crystal	theory	remark	result
glassy Si19.6Al17.4O58.6N4.4	ML-DFT-r2SCAN	a learned potential made the glass	predicted energy gap including band tails 3.97 eV
amorphous MgO-Y₂O₃-SiO₂-TiO₂ (23.5 mol% Y₂O₃, 19.8 mol% SiO₂ and 2.5 mol% TiO₂, balance MgO)	ML-DFT-HSE06	a learned potential made the glass	predicted energy gap including band tails 4.98 eV
glassy Si31.4Al3.8Ti2.6O39.2N23	ML-DFT-HSE06	a learned potential made the glass	predicted energy gap including band tails 3.26 eV
glassy Si21.6Al17.6O43.2N17.6	ML-DFT-HSE06	a learned potential made the glass	predicted energy gap including band tails 4.55 eV
glassy Si21.9Sr9Ti8.2O43.8N17	ML-DFT-HSE06	a learned potential made the glass	predicted energy gap including band tails 3.40 eV
glassy La20.2Si14.1Y3.8O57.6N4.3	ML-DFT-r2SCAN	a learned potential made the glass	predicted energy gap including band tails 3.84 eV
glassy germanium-antimony-selenium-sulfur (22 at.% Ge, 8 at.% Sb, 63 at.% Se and 7 at.% S)	ML-r2SCAN+D3	a learned potential made the glass	predicted bandgap without tail states 1.77 eV
amorphous Si61Y24La15 oxynitride with 36% N	ML-DFT-r2SCAN	a learned potential made the glass	predicted energy gap including band tails 3.39 eV